Estimated by a model fitted to DFT

sapphire (Al$_{2}$O$_{3}$), W$_{\mathrm{Al}}$–S$_{\mathrm{O}}$ center | ML-estimated HSE06 (remark: shallow levels aren't counted) | (1-/2-) double acceptor level above the valence band: 7.21 eV
4H-SiC, Sn$_{\mathrm{Si}}$–Ge$_{\mathrm{Si}}$ center | ML-predicted HSE06 | E$_{b}$ (positive = bound) for neutral pair from neutral constituents: -0.08 eV